Machine-learning estimates, not calculations

## Pm-3m HfRu (111) on top of Immm RbO (001)
estimated r²SCAN+rVV10 results
remark: this method failed a lab check: work of separation
work of separation: 0.46 J/m²

## R-3m LaSb5O12 (10-14) on top of R-3m RbLaO2 (0001)
estimated r²SCAN+rVV10 results
work of separation: 0.61 J/m²

## P6/mmm YGa2 (10-11) on top of Fm-3m Ag (110)
estimated r²SCAN+rVV10 results
work of separation: 2.13 J/m²

## I4/mcm KInTe2(110) on Fm-3m NiO(100)
estimated r²SCAN+rVV10 results
work of separation: 0.57 J/m²

## R-3m MoB2(10-11) on P4/nmm NaMgAs(101)
estimated r²SCAN+rVV10 results
remark: this method failed a lab check: work of separation
work of separation: 1.5 J/m²

## Fm-3m Cu (100) on top of F-43m HfPdSn (110)
estimated r²SCAN+rVV10 results
remark: this method failed a lab check: work of separation
work of separation: 3.23 J/m²

## P6_3/mmc RhTe (10-10) on top of I-42d CuInSe2 (110)
estimated r²SCAN+rVV10 results
remark: this method failed a lab check: work of separation
work of separation: 0.84 J/m²

## Imma NiFe2O4 (100) [spinel (110)] on top of F-43m BeS (110)
estimated r²SCAN+rVV10 results
work of separation: 1.54 J/m²

## Pnma Ni3B(010) on P63mc BeO(10-10)
estimated r²SCAN+rVV10 results
remark: this method failed a lab check: work of separation
work of separation: 1.95 J/m²

## Cu (111) bonded to LiF (001) (rock salt structure)
estimated r²SCAN+rVV10 results
remark: this method failed a lab check: a work of adhesion's change between two substrates
work of separation: 0.36 J/m²

## I4/mmm Hf3Te2 (001) on top of Pm-3m ScPt3 (100)
estimated r²SCAN+rVV10 results
work of separation: 1.42 J/m²

## Pm-3m SrTl(110) on Fm-3m TiN(100)
estimated r²SCAN+rVV10 results
work of separation: 1.1 J/m²

## Fm-3m MgO (100) on top of I-42d CdSiAs2 (101)
estimated r²SCAN+rVV10 results
work of separation: 0.26 J/m²

## P4mm BaTiO3 (110) on top of Pmc2_1 ScAlN2 (110) [wurtzite (10-10)]
estimated r²SCAN+rVV10 results
work of separation: 1.44 J/m²

## Pmc2_1 InGaN2 (010) [wurtzite (10-10)] on top of I4_1/a SrMoO4 (101)
estimated r²SCAN+rVV10 results
work of separation: 0.82 J/m²

## Ag(001) on Mo2B(101) (CuAl2 structure)
estimated r²SCAN+rVV10 results
remark: this method has passed no lab check, and failed one on pairs that react
work of separation: 2.81 J/m²